Estimates for ideal, clean interfaces

According to ML-predicted r²SCAN+rVV10, TaB (111) (Cmcm) on top of SrGa$_{4}$ (103) (I4/mmm) has a work of separation per unit area of 2.61 J/m².
According to ML-predicted r²SCAN+rVV10, P6/mmm NbB2(0001) on P63/mmc Tb(0001) has a work of separation per unit area of 4.33 J/m².
According to ML-predicted r²SCAN+rVV10, MnIr (112) (P4/mmm) on top of Ir$_{2}$P (111) (Fm$\bar{3}$m) has a work of separation per unit area of 4 J/m².
According to ML-predicted r²SCAN+rVV10, SrIn$_{2}$P$_{2}$ (0001) (P6$_{3}$/mmc) on top of La$_{2}$O$_{2}$S (0001) (P$\bar{3}$m1) has a work of separation per unit area of 0.81 J/m².
According to ML-predicted r²SCAN+rVV10, R-3m Bi2Te3(0001) on F-43m InAs(111)A has a work of separation per unit area of 0.35 J/m².
At the ML-predicted r²SCAN+rVV10 level, Ag (001) on top of LiF (110) (remark: this method failed a lab check: a work of adhesion's change between two substrates) shows an interface separation energy of 0.47 J/m².
According to ML-predicted r²SCAN+rVV10, AgScO$_{2}$ (01$\bar{1}$2) (R$\bar{3}$m) on top of Ag$_{2}$ZnSiS$_{4}$ (010) (Pc) has a work of separation per unit area of 0.87 J/m².
According to ML-predicted r²SCAN+rVV10, LaGa$_{2}$ (10$\bar{1}$2) (P6/mmm) on top of Ag (110) (Fm$\bar{3}$m) has a work of separation per unit area of 2.01 J/m².
At the ML-predicted r²SCAN+rVV10 level, Mo$_{3}$Al$_{2}$C (100) (P4$_{1}$32) on top of KBr (100) (Fm$\bar{3}$m) (remark: this method failed a lab check: work of separation) shows a work of separation per unit area of 0.72 J/m².
According to ML-predicted r²SCAN+rVV10, Ta$_{3}$Al$_{2}$C (110) (P4$_{1}$32) on top of SrGd$_{2}$O$_{4}$ (001) (Pnma) (remark: this method failed a lab check: work of separation) has a work of separation per unit area of 2.02 J/m².
According to ML-predicted r²SCAN+rVV10, PbI$_{2}$ (0001) (P6$_{3}$mc) [4H polytype] on top of PrNbO$_{4}$ (22$\bar{1}$) (C2/c) has a work of separation per unit area of 0.34 J/m².
According to ML-predicted r²SCAN+rVV10, CuAlTe$_{2}$ (110) (I$\bar{4}$2d) on top of BN (110) (F$\bar{4}$3m) has a work of separation per unit area of 0.33 J/m².
According to ML-predicted r²SCAN+rVV10, Cmce Ga(111) on R-3m RbLuS2(10-14) (remark: this method failed a lab check: work of separation) has a work of separation per unit area of 0.63 J/m².
According to ML-predicted r²SCAN+rVV10, CuTe (001) (Pmmn) on top of Mo$_{3}$Ge (100) (Pm$\bar{3}$n) has a work of separation per unit area of 1.85 J/m².
At the ML-predicted r²SCAN+rVV10 level, YPt$_{3}$ (100) (Pm$\bar{3}$m) on top of ZnRh$_{2}$O$_{4}$ (100) (Fd$\bar{3}$m) (remark: this method failed a lab check: work of separation) shows a work of separation per unit area of 3.76 J/m².
At the ML-predicted r²SCAN+rVV10 level, NdHg (110) (Pm$\bar{3}$m) on top of NiGe (101) (Pnma) shows a work of separation per unit area of 2.49 J/m².
According to ML-predicted r²SCAN+rVV10, Pmn21 WTe2(001) on Fm-3m LaH2(110) has a work of separation per unit area of 0.99 J/m².
At the ML-predicted r²SCAN+rVV10 level, NiB (111) (Cmcm) on top of Ti$_{6}$Ge$_{5}$ (110) (Ibam) shows a work of separation per unit area of 3.3 J/m².
At the ML-predicted r²SCAN+rVV10 level, Nb$_{4}$O$_{5}$ (201) (P4$_{2}$/nmc) on top of Ag$_{2}$MoO$_{4}$ (111) (Fd$\bar{3}$m) (remark: this method failed a lab check: work of separation) shows a work of separation per unit area of 1.68 J/m².
According to ML-predicted r²SCAN+rVV10, Ru (0001) on top of Mg-terminated MgB$_{2}$ (0001) (remark: this method has passed no lab check, and failed one on pairs that react) has an interface separation energy of 3.56 J/m².
According to ML-predicted r²SCAN+rVV10, Mo (100) (Im$\bar{3}$m) on top of Tm (10$\bar{1}$0) (P6$_{3}$/mmc) has a work of separation per unit area of 3.5 J/m².
At the ML-predicted r²SCAN+rVV10 level, RuAl (110) (Pm$\bar{3}$m) on top of Mo$_{2}$N (001) (I4$_{1}$/amd) shows a work of separation per unit area of 3.87 J/m².
At the ML-predicted r²SCAN+rVV10 level, Ni$_{3}$Si (100) (Pm$\bar{3}$m) on top of Ca (100) (Fm$\bar{3}$m) shows a work of separation per unit area of 2.6 J/m².
According to ML-predicted r²SCAN+rVV10, FePt (101) (P4/mmm) on top of TbHg (111) (Pm$\bar{3}$m) has a work of separation per unit area of 3.09 J/m².